Surrogate-model predictions

Formula; Theory; Remark; Work of separation [J/m²]
ThP(100) covered by ZrIr3(111); surrogate r2SCAN+rVV10; -; 3.2
BAs(110) covered by Ni3Si(111); surrogate r2SCAN+rVV10; this method failed a lab check: work of separation; 2.3
I4/m Zr5Te4(110) on Pm-3m KTaO3(110); surrogate r2SCAN+rVV10; this method failed a lab check: work of separation; 1
Te(10-10) covered by Ag(111); surrogate r2SCAN+rVV10; this method failed a lab check: work of separation; 0.86
TiO2(112) (I41/amd) covered by SrWO4(001); surrogate r2SCAN+rVV10; -; 1.33
Ru(10-10) covered by Bi(0001); surrogate r2SCAN+rVV10; -; 2.23
CsH(110) covered by TiH2(112); surrogate r2SCAN+rVV10; this method failed a lab check: work of separation; 1.02
Y4C5(110) covered by PtSi(011); surrogate r2SCAN+rVV10; -; 2.26
IrO2(110) covered by CuAu3(100); surrogate r2SCAN+rVV10; -; 2.15
NaRhO2(10-14) covered by SrCuAs(10-10); surrogate r2SCAN+rVV10; -; 0.79
Cr(110)/Si-terminated W5Si3-type Mo5Si3(110); surrogate r2SCAN+rVV10; this method has passed no lab check, and failed one on pairs that react; 3.86
I4/mmm Ca4As2O(001) on P-3m1 ZrS2(0001); surrogate r2SCAN+rVV10; -; 0.69